# A fitted model's guesses

1. cubic GaP(110) on orthorhombic Sr2In2O5(100): ML-r²SCAN+rVV10 with HSE06 band edges VBO (film relative to the substrate) 0.56 eV
2. Cu2SiS3 (Cc), As on S's site, in the growth that favours it most: ML-r²SCAN with HSE06 band edges (remark: further charges may be stable) formation energy for EF in the middle of the band gap 0.53 eV
3. LaSnVO6 (Cc), at 300 K: ML-r²SCAN+U κL (isotopically pure) 2.43 W/mK
4. Zr2Ga/GaP(100) Schottky contact: ML-r2SCAN meta-GGA specific interfacial energy -0.34 J m⁻²
5. Cu2ZnSiSe2S2 (C2), N on Se's site: ML-r²SCAN with HSE06 band edges (remark: further charges may be stable) charge-state transition level (0/−1) referenced to the VBM 0.44 eV
6. MgSnP2 (P4_12_12): ML-r2SCAN meta-GGA (remark: without LO-TO splitting) highest-frequency Γ mode without LO–TO splitting 375 cm-1
7. ZnxMg1−xTe (x = 0.9375)–In0.3125Al0.4375Ga0.25Sb heterointerface, coherently strained to (001)-oriented AlSb: ML-HSE06+SOC (remark: this method failed a lab check) CBO (second layer relative to the first layer) -0.29 eV
8. K2Al3GaAg6 (P3m1): ML-r2SCAN meta-GGA shear modulus μ 19.0 GPa